Estimated by a model fitted to DFT

wurtzite GaN, extra, interstitial Be atom beside Sn at a Ga site by ML-HSE06 (remark: shallow levels aren't counted) => ε(+3/+1) above the valence band maximum 2.64 eV
4H-SiC (space group P63mc), F_Si substitution next to Mg replacing a Si atom by ML-HSE06 (remark: shallow levels aren't counted) => +2/+1 ionization level above the VBM 0 eV
2H-WSe2 (space group P63/mmc), C on W's site next to In on W's site by ML-predicted HSE06 (remark: shallow levels aren't counted) => -1/-2 level relative to the VBM 0.56 eV
diamond (C), nearest-neighbor pair of Ti substituting for C and Si in place of one C atom by ML-predicted HSE06 (remark: shallow levels aren't counted) => 0/-1 level relative to the VBM 4.36 eV
monoclinic ZrO2, complex of Fe replacing a Zr atom and interstitial Cu by surrogate HSE06 (remark: shallow levels aren't counted) => E(+4/+3) − E_VBM 0.09 eV
wurtzite AlN (space group P63mc), Mn on Al's site next to Se on N's site by ML-predicted HSE06 (remark: shallow levels aren't counted) => position of the +2/+1 level above the VBM 0.82 eV
HfO2 (space group Pca21), I on O's site next to interstitial Fe by estimated HSE06 (remark: shallow levels aren't counted) => transition level above valence band (+7/+5) 0.37 eV
hexagonal La2O3, Y_La substitution beside scandium substituting for lanthanum by ML-HSE06 (remark: shallow levels aren't counted) => location of ε(0/-1) above the valence band edge 5.04 eV